Values estimated by a neural network for real and hypothetical materials (not first-principles results)

Task: estimate the ML-r2SCAN+rVV10 result for ML WS2 supported on Hf (10-10).
Answer: rigid work of separation 2.4 J m⁻²

Q: What does ML-r2SCAN+rVV10 give for ML PtSe2 supported on VS2?
A: The rigid work of separation is 0.3 J m⁻².

Q: What does ML-r2SCAN+rVV10 give for ML PdS2 supported on NiSi2 (110)?
A: The rigid work of separation is 0.7 J m⁻².

Task: estimate the ML-r2SCAN+rVV10 result for ML PtTe2 supported on PtTe.
Answer: rigid work of separation 0.4 J m⁻²

Q: What does ML-r2SCAN+rVV10 give for monolayer ZrS3 on Pd(100)?
A: The rigid work of separation is 2.3 J m⁻².

Task: estimate the ML-r2SCAN+rVV10 result for ML SnO supported on Ir (100).
Answer: rigid work of separation 2.8 J m⁻²

Task: estimate the ML-r2SCAN+rVV10 result for monolayer PdS2 on TaN(100).
Answer: rigid work of separation 3.9 J m⁻²

Q: What does ML-r2SCAN+rVV10 give for monolayer SnS on PdBi2?
A: The rigid work of separation is 0.4 J m⁻².

Task: estimate the ML-r2SCAN+rVV10 result for ML MoSe2 supported on NiSi2 (111).
Answer: rigid work of separation 0.4 J m⁻²

Task: estimate the ML-r2SCAN+rVV10 result for monolayer GaSe on Pd(111).
Answer: rigid work of separation 1.1 J m⁻²

Q: What does ML-r2SCAN+rVV10 give for ML MoS2 supported on TiN (100)?
A: The rigid work of separation is 0.8 J m⁻².

Task: estimate the ML-r2SCAN+rVV10 result for monolayer TiS3 on As(01-12).
Answer: rigid work of separation 0.4 J m⁻²

Q: What does ML-r2SCAN+rVV10 give for ML WSi2N4 supported on NiSi2 (111)?
A: The rigid work of separation is 0.3 J m⁻².

Task: estimate the ML-r2SCAN+rVV10 result for monolayer SnS2 on PtTe.
Answer: rigid work of separation 0.3 J m⁻²

Q: What does ML-r2SCAN+rVV10 give for monolayer PtSe2 on Tl(0001)?
A: The rigid work of separation is 0.6 J m⁻².

Q: What does ML-r2SCAN+rVV10 give for ML α-In2Se3 (tetrahedral In down) supported on As (0001)?
A: The rigid work of separation is 0.2 J m⁻².

Task: estimate the ML-r2SCAN+rVV10 result for ML GaTe supported on Os (0001).
Answer: rigid work of separation 1.2 J m⁻²

Q: What does ML-r2SCAN+rVV10 give for monolayer Sb2Te3 on PdTe2?
A: The rigid work of separation is 0.3 J m⁻².

Q: What does ML-r2SCAN+rVV10 give for ML BiOCl supported on Al (111)?
A: The rigid work of separation is 0.3 J m⁻².

Task: estimate the ML-r2SCAN+rVV10 result for ML Bi2Te3 supported on ZrTe2.
Answer: rigid work of separation 0.3 J m⁻²

Q: What does ML-r2SCAN+rVV10 give for ML ZrSe2 supported on As (01-12)?
A: The rigid work of separation is 0.4 J m⁻².

Task: estimate the ML-r2SCAN+rVV10 result for ML α-In2Se3 (octahedral In down) supported on TiC (100).
Answer: rigid work of separation 0.6 J m⁻²

Task: estimate the ML-r2SCAN+rVV10 result for ML InSe supported on Sc (0001).
Answer: rigid work of separation 5.6 J m⁻²

Q: What does ML-r2SCAN+rVV10 give for ML α-In2Se3 (tetrahedral In down) supported on Ru (0001)?
A: The rigid work of separation is 2.2 J m⁻².

Q: What does ML-r2SCAN+rVV10 give for ML SnSe supported on NbN (100)?
A: The rigid work of separation is 1.5 J m⁻².

Q: What does ML-r2SCAN+rVV10 give for ML ZrSe2 supported on Ti (0001)?
A: The rigid work of separation is 2.6 J m⁻².

Q: What does ML-r2SCAN+rVV10 give for ML BiOCl supported on ZrSiSe?
A: The rigid work of separation is 0.2 J m⁻².

Q: What does ML-r2SCAN+rVV10 give for monolayer HfS2 on Fe(100)?
A: The rigid work of separation is 1.8 J m⁻².

Q: What does ML-r2SCAN+rVV10 give for ML MoSe2 supported on Pd (100)?
A: The rigid work of separation is 1.5 J m⁻².

Q: What does ML-r2SCAN+rVV10 give for ML ZrNCl supported on PdBi2?
A: The rigid work of separation is 0.3 J m⁻².

Task: estimate the ML-r2SCAN+rVV10 result for monolayer MoTe2 on MoSi2(110).
Answer: rigid work of separation 0.9 J m⁻²

Task: estimate the ML-r2SCAN+rVV10 result for ML MoSSe (Se side down) supported on Sn (100).
Answer: rigid work of separation 0.4 J m⁻²